Formula; Method; Remark; p-type Schottky barrier [eV]
ScRu/H-terminated diamond(001); ML-r²SCAN with HSE06 band edges; this method failed a lab check; 1.21